Estimates for ideal, clean interfaces

1. Pm-3m MgAu(100) deposited on Fd-3m YPt<sub>2</sub>(111): ML-estimated r²SCAN+rVV10 work of separation 3 J/m²
2. Pm-3m BaMoO3(100) on F-43m GaN(100): ML-estimated r²SCAN+rVV10 (remark: this method failed a lab check: work of separation) work of separation 3 J/m²
3. scheelite-type LiYF<sub>4</sub>(112) covered by Ce(111): ML-estimated r²SCAN+rVV10 (remark: this method failed a lab check: a work of adhesion's change between two substrates) work of separation 0.8 J/m²
4. C2/m Hf<sub>2</sub>Te(100) deposited on Fm-3m ScSe(100): ML-estimated r²SCAN+rVV10 work of separation 1.1 J/m²
5. CuAl2-type Ni<sub>2</sub>B(112) covered by Ag(001): ML-estimated r²SCAN+rVV10 (remark: this method has passed no lab check, and failed one on pairs that react) work of separation 2.6 J/m²
6. Fddd BaAu<sub>2</sub>P<sub>4</sub>(001) deposited on P6<sub>3</sub>mc CuI(10-10): ML-estimated r²SCAN+rVV10 work of separation 0.6 J/m²
7. Cmc2<sub>1</sub> Si<sub>2</sub>N<sub>2</sub>O(110) deposited on Fdd2 PdF<sub>4</sub>(010): ML-estimated r²SCAN+rVV10 work of separation 2.9 J/m²
8. I4/mmm Nd<sub>2</sub>O<sub>2</sub>Te(103) deposited on P2<sub>1</sub>/m In<sub>6</sub>S<sub>7</sub>(100): ML-estimated r²SCAN+rVV10 work of separation 0.9 J/m²
9. Fm-3m LiF(100) deposited on Pnnm RuP<sub>2</sub>(101): ML-estimated r²SCAN+rVV10 work of separation 0.3 J/m²
10. Cmcm ScSi(111) deposited on F-43m GaN(110): ML-estimated r²SCAN+rVV10 (remark: this method failed a lab check: work of separation) work of separation 2.7 J/m²
11. R-3m RbLaO2(10-14) on R-3c LaAlO3(01-12): ML-estimated r²SCAN+rVV10 work of separation 1 J/m²
12. Fm-3m NdTe(100) on F-43m CdTe(100): ML-estimated r²SCAN+rVV10 (remark: this method failed a lab check: work of separation) work of separation 0.9 J/m²
13. R-3m B<sub>13</sub>C<sub>2</sub>(0001) deposited on P2<sub>1</sub>/c MoO<sub>2</sub>(10-1): ML-estimated r²SCAN+rVV10 work of separation 4 J/m²
14. α-MoB-type WB(110) covered by Zn(0001): ML-estimated r²SCAN+rVV10 (remark: this method has passed no lab check, and failed one on pairs that react) work of separation 2.1 J/m²
15. Pm-3m TmTl(110) deposited on Pm-3m Fe<sub>4</sub>N(111): ML-estimated r²SCAN+rVV10 work of separation 3 J/m²
16. Pm-3m CsCl(110) deposited on P6<sub>3</sub>/mmc YCuO<sub>2</sub>(11-22): ML-estimated r²SCAN+rVV10 work of separation 0.8 J/m²